compound; space group; case; theory; remark; result
yttrium-carbon-nitrogen-hydrogen glass (29 at.% Y, 30 at.% C, 33 at.% N and 8 at.% H, mass density 2.764 g cm⁻³); -; -; ML-r2SCAN+rVV10; a learned potential made the glass; Young's modulus 187 GPa
film of barium monogermanide on gallium nitride (000-1); -; -; ML-r²SCAN; -; γ_int 1.22 J/m2
Sr3P4; No. 43; Si incorporated on the P sublattice (Si_P); ML-HSE06; further charges may be stable; E(0/+) - E_VBM 0.39 eV
Ti2CN; No. 15; -; ML-r²SCAN; -; bare plasma frequency ωpl 5.66 eV
AgAuF4; No. 70; -; ML-r²SCAN; -; effective mass of electrons 3.2 mₑ
LiYTe2; No. 227; (110)-oriented surface; ML-RPBE; -; energy of adsorption of COOH (GGA-RPBE) -0.07 eV
Y2SiC2; No. 139; (001)-oriented surface; an ML model of the study of adsorption in HSE06 (starting from r2SCAN's structures); -; ΔE_S* (HSE06) -2.55 eV
ThNbO4; No. 65; (100)-oriented surface; ML-r2SCAN+rVV10; -; electron work function 3.25 eV
MgSe; No. 186; Cl incorporated on the Se sublattice (Cl_Se); ML-HSE06; further charges may be stable; E(0/+) - E_VBM 3.60 eV
C6H5N3O2; No. 111; -; ML-r2SCAN+rVV10; -; hole effective mass mp* 6.0 mₑ
Na5Mg3Bi2O10; No. 1; -; ML-HSE06, on the structure from r2SCAN+U; -; HSE06 electronic dielectric constant 3.71
Fm-3m KCl(100) on P4mm BaTiO3(110); -; -; ML-r2SCAN+rVV10 with HSE06 band edges; -; valence band offset Ev(KCl) − Ev(BaTiO3) -0.95 eV